Machine-learning estimates, not calculations

Task: estimate the estimated r2SCAN+rVV10 result for P-421c Pd4Se(100) on Pnma SrSnO3(001) (remark: this method failed a lab check: work of separation).
Answer: interfacial work of separation 1.5 J m⁻²

Task: estimate the estimated r2SCAN+rVV10 result for P6<sub>3</sub>/mmc GaSe(0001) covered by P6/mmm YCu<sub>5</sub>(10-10) (remark: this method failed a lab check: work of separation).
Answer: interfacial work of separation 0.8 J m⁻²

Q: What does estimated r2SCAN+rVV10 give for Fm-3m Al(100) on P42/mnm CoGa3(001)?
A: The interfacial work of separation is 2.7 J m⁻².

Task: estimate the estimated r2SCAN+rVV10 result for Mg(0001) on top of TiO2-terminated cubic perovskite-type BaTiO<sub>3</sub>(001) (remark: this method failed a lab check: a work of adhesion's change between two substrates).
Answer: interfacial work of separation 1.6 J m⁻²

Task: estimate the estimated r2SCAN+rVV10 result for P-3m1 Ni<sub>2</sub>In<sub>3</sub>(10-10) covered by Pmmn Cu<sub>3</sub>Al(100).
Answer: interfacial work of separation 2.8 J m⁻²

Task: estimate the estimated r2SCAN+rVV10 result for I4/m CsAgO(110) covered by R3m NiS(11-20) (remark: this method failed a lab check: work of separation).
Answer: interfacial work of separation 0.7 J m⁻²

Q: What does estimated r2SCAN+rVV10 give for Fm-3m Rb<sub>2</sub>Te(110) covered by F-43m SiC(110)?
A: The interfacial work of separation is 0.9 J m⁻².

Q: What does estimated r2SCAN+rVV10 give for I-42d CuPN<sub>2</sub>(101) covered by Fm-3m TaC(100) (remark: this method failed a lab check: work of separation)?
A: The interfacial work of separation is 2.2 J m⁻².

Q: What does estimated r2SCAN+rVV10 give for F-43m HoNiSb(110) covered by Cmcm FeAl<sub>6</sub>(100) (remark: this method failed a lab check: work of separation)?
A: The interfacial work of separation is 2.3 J m⁻².

Q: What does estimated r2SCAN+rVV10 give for R-3 ScCl3(0001) on F-43m BP(111)B?
A: The interfacial work of separation is 0.2 J m⁻².

Q: What does estimated r2SCAN+rVV10 give for Pm-3m YbHg(100) covered by Pm-3m LaZn(100)?
A: The interfacial work of separation is 2.5 J m⁻².

Task: estimate the estimated r2SCAN+rVV10 result for Cu(111) on top of MnP-type PtSi(111) (remark: this method has passed no lab check, and failed one on pairs that react).
Answer: interfacial work of separation 2.7 J m⁻²

Task: estimate the estimated r2SCAN+rVV10 result for P6<sub>3</sub>mc CdBr<sub>2</sub>(0001) covered by P6<sub>3</sub>/mmc K<sub>3</sub>Bi(0001).
Answer: interfacial work of separation 0.3 J m⁻²

Q: What does estimated r2SCAN+rVV10 give for Fm-3m CaF<sub>2</sub>(110) covered by P-3m1 BaMg<sub>2</sub>P<sub>2</sub>(0001)?
A: The interfacial work of separation is 1.1 J m⁻².

Task: estimate the estimated r2SCAN+rVV10 result for Sb(0001) on top of FeSi-type RhSi(110) (remark: this method has passed no lab check, and failed one on pairs that react).
Answer: interfacial work of separation 0.9 J m⁻²

Q: What does estimated r2SCAN+rVV10 give for Pm-3n W(111) covered by P6<sub>3</sub>/mcm Ti<sub>5</sub>Si<sub>3</sub>(0001)?
A: The interfacial work of separation is 5.7 J m⁻².

Task: estimate the estimated r2SCAN+rVV10 result for Pm-3m CsAu(100) on Pm-3m CsPbBr3(100).
Answer: interfacial work of separation 0.6 J m⁻²

Task: estimate the estimated r2SCAN+rVV10 result for Im-3m Cr(100) covered by Im-3m Cs(111).
Answer: interfacial work of separation 0.5 J m⁻²

Task: estimate the estimated r2SCAN+rVV10 result for F-43m InP(111)B on P63/mmc BaAgSb(0001).
Answer: interfacial work of separation 1.1 J m⁻²

Q: What does estimated r2SCAN+rVV10 give for Fm-3m Co(111) covered by Imma BaAg<sub>2</sub>(011)?
A: The interfacial work of separation is 1.9 J m⁻².

Task: estimate the estimated r2SCAN+rVV10 result for P6<sub>3</sub>/mmc Tc(10-11) covered by Pm-3m NbO(100).
Answer: interfacial work of separation 4.8 J m⁻²

Q: What does estimated r2SCAN+rVV10 give for P4/mmm CoPt(100) covered by P2<sub>1</sub>/c MoO<sub>2</sub>(10-1)?
A: The interfacial work of separation is 2.1 J m⁻².

Q: What does estimated r2SCAN+rVV10 give for Fd-3m YNi2(111) on P4/nmm TaMoN(001)?
A: The interfacial work of separation is 2.3 J m⁻².

Q: What does estimated r2SCAN+rVV10 give for Cmcm Hf3AlN(001) on P-3m1 MgBr2(0001) (remark: this method failed a lab check: work of separation)?
A: The interfacial work of separation is 0.4 J m⁻².